None of the values below was calculated or measured; each is a machine-learned estimate of what the named method would yield. Some random noise has been added.

Next is Ga(010) bonded to fluorite-type ThO2(110) with N impurities at 2.7e14 cm⁻² in between (remark: not checked against measurements), where ML-predicted r2SCAN puts the interfacial work of separation (both surfaces relaxed, impurity retained by the one that binds it more strongly) at 0.79 J/m2.
Applied to W(110) deposited over F at an areal density of 9.3 nm^-2 on MoN(10-11) (δ-MoN structure) (remark: not checked against measurements), ML-predicted r2SCAN gives the relaxed separation energy per unit area as 1.2 J/m².
With ML-predicted r2SCAN+rVV10, the impurity-modified work of separation for a layer of Co(0001) on a substrate of spinel-type MgGa2O4(001) with 1.1e15 Ti atoms per square centimetre sandwiched between them (remark: this method failed a lab check: a work of adhesion's change between two substrates) is 2.3 J/m2.
For the interface between Rh(111) and LiNbO3(11-20) (lithium niobate structure) containing 3/4 ML of H (remark: this method failed a lab check: a work of adhesion's change between two substrates), the interfacial work of separation (both surfaces relaxed, impurity retained by the one that binds it more strongly) at the ML-predicted r2SCAN+rVV10 level of theory is 0.5 J/m2.
Using ML-predicted r2SCAN, we find that the interfacial work of separation (both surfaces relaxed, impurity retained by the one that binds it more strongly) for the Pb(001)/caesium chloride-type RuSi(110) junction incorporating Cr at an areal density of 2.8 nm^-2 (remark: not checked against measurements) is about 1.49 J/m².
Result for Co(0001) on HfO2(111) (baddeleyite structure) with an amount of Cl equivalent to 2/3 ML trapped beneath the film (remark: not checked against measurements), ML-predicted r2SCAN level, interfacial work of separation (both surfaces relaxed, impurity retained by the one that binds it more strongly): 0.5 J/m².
The ML-predicted r2SCAN functional places the relaxed work of separation (impurity left on the energetically preferred surface) for HfO2(210) (polar orthorhombic hafnia structure) covered first with 7.0e14 Cl atoms per square centimetre and then with Ag(001) (remark: not checked against measurements) at about 0.3 J/m².
Density functional theory with ML-predicted r2SCAN puts the relaxed work of adhesion for SiO2(101) (α-cristobalite structure) coated with Pt(111), with F impurities at 1.1e15 cm⁻² at the boundary (remark: not checked against measurements) at 0.25 J/m2.
Going by ML-predicted r2SCAN, the relaxed film-substrate work of separation for the interface between Pt(111) and La2O3(0001) (A-type sesquioxide structure) containing 7.5e14 B atoms per square centimetre (remark: not checked against measurements) should be 1.87 J/m2.
At the ML-predicted r2SCAN level, the work of separation after relaxation for an overlayer of Cr(110) on N-ended Ti3AlN(001) (antiperovskite structure) with 11.9 O atoms per square nanometre at the buried interface (remark: not checked against measurements) is 2.5 J/m2.
For the work of adhesion (energy per area to part the interface into relaxed surfaces, leaving the impurity where the energy is lower) of Cu(001) on aluminium diboride-type MgB2(10-11) with 1.2e15 Zr atoms per square centimetre between them (remark: not checked against measurements), ML-predicted r2SCAN yields 3.2 J/m².
Applied to Co(0001) bonded to Y2SiO5(-111) (X2 oxyorthosilicate structure) with 0.38 ML of B in between (remark: this method failed a lab check: a work of adhesion's change between two substrates), ML-predicted r2SCAN+rVV10 gives the relaxed work of separation as 2.2 J/m².
